However they are worded, all statements below give machine-learned estimates of the named method's results, not calculations or measurements. Some random noise has been added.

[estimated r2SCAN] The segregation energy (minimum dopant energy over interface sites minus its energy within the semiconductor) for the WSi2/SiGe(110) interface with a single C atom replacing Si (remark: an idealized interface) is -1.1 eV.
With exchange and correlation described by estimated r2SCAN, the best-site segregation energy for Te on a host lattice site at the junction of HfGa3 and Si(110) (remark: an idealized interface) is -1.76 eV.
The estimated HSE06 number for the interstitial-to-cluster binding energy of the complex formed when an extra Zn atom between lattice sites joins a vacancy decorated with three In on adjacent substitutional sites in germanium (remark: all defects neutral) is 2.6 eV.
For an interstitial Na atom at the interface between amorphous Al2Si2O7 and Ge(001) (remark: an idealized interface; a learned potential made the glass), the segregation energy (final minus initial energy as the dopant leaves the semiconductor interior for the best interface site) at the estimated r2SCAN level of theory is -4.3 eV.
